The ML-estimated Debye temperature of Hf0.1Ta0.9 is close to 247 K.